Machine-learning estimates, not calculations

Si2N2O (space group Cmc21), W migration by the interstitial mechanism, orthorhombic, charge +3 by estimated DFT (r2SCAN) → migration barrier 1.12 eV
LiTaO3 (space group R3c), N migration by the interstitial mechanism, rhombohedral, charge +1 by ML-estimated DFT (r2SCAN) → migration barrier 1.26 eV
trigonal silicon(IV) oxide (space group P3_221, trigonal), Cd interstitial migration, α-quartz, neutral charge state by estimated DFT (r2SCAN) → migration barrier 0.23 eV
tetragonal hafnium(IV) silicate (space group I4_1/amd, tetragonal), As interstitial migration, zircon-type, neutral charge state by ML-predicted DFT (r2SCAN) → migration barrier 0.62 eV
SnO (space group P4/nmm), Hf migration by the interstitial mechanism, tetragonal, charge +2 by ML-estimated DFT (r2SCAN) → migration barrier 1.35 eV
cubic scandium sesquioxide (space group Ia-3, cubic), migration of the Fe_Sc–v_Sc pair, bixbyite, 3- charge state by ML-predicted DFT (r2SCAN) → migration barrier 2.28 eV
cubic carborundum (space group F-43m, cubic), Ru interstitial migration, 3C, neutral charge state by ML-predicted hybrid DFT (HSE06) → migration barrier 2.35 eV
cubic elemental silicon (space group Fd-3m, cubic), Fe interstitial migration, diamond-cubic, 2+ charge state by ML-DFT (r2SCAN) → migration barrier 0.75 eV
hexagonal aluminium nitride (space group P6_3mc, hexagonal), Sb interstitial migration, wurtzite, 3+ charge state by estimated DFT (r2SCAN) → migration barrier 1.98 eV
cubic titanium(III) nitride (space group Fm-3m, cubic), migration of the Zr_N–v_N pair, rock-salt by ML-predicted DFT (r2SCAN) → migration barrier 3.76 eV
cubic zinc monosulfide (space group F-43m, cubic), Ru interstitial migration, zinc-blende, neutral charge state by surrogate DFT (r2SCAN) → migration barrier 1 eV
tetragonal strontium titanium trioxide (space group I4/mcm, tetragonal), In interstitial migration, tetragonal, 1+ charge state by estimated hybrid DFT (HSE06) → migration barrier 1.01 eV
cubic zinc monoselenide (space group F-43m, cubic), Zr interstitial migration, zinc-blende, 2+ charge state by ML-predicted DFT (r2SCAN) → migration barrier 1.39 eV
tetragonal tin(IV) oxide (space group P4_2/mnm, tetragonal), Br interstitial migration, rutile, 1- charge state by ML-estimated DFT (r2SCAN) → migration barrier 0.36 eV
cubic germanium (space group Fd-3m, cubic), Ru interstitial migration, diamond-cubic, 1+ charge state by surrogate hybrid DFT (HSE06) → migration barrier 0.6 eV
cubic gallium(III) antimonide (space group F-43m, cubic), migration of the Hf_Ga–v_Ga pair, zinc-blende, 4+ charge state by ML-DFT (r2SCAN) → migration barrier 1.96 eV